Estimates, from a fitted model

ML-estimated atomic volume [Å³ per atom]
Ca2PdIn3 is 24.3
FeGe4O4F2 [C2] is 15.61
CuMnZn3C3 [R-3] is 11.81
K2ZrS3 is 27.5
CsFeMnO3 [Cmce] is 17.09
RbFeOH3 [Pbam] is 12.97
ScRu4B is 13.72
BaVCuO4 is 14.53
YbYS3 is 22.6
SmTi2N2 is 13.51
Mn2Tm2C10I2O11 is 18.35
VFeNiGe is 12.03
TmOs2 is 17.46
RbAu2F7 is 16.62
Sb2S7 is 24.6
Cs3La2B3O9 is 17.34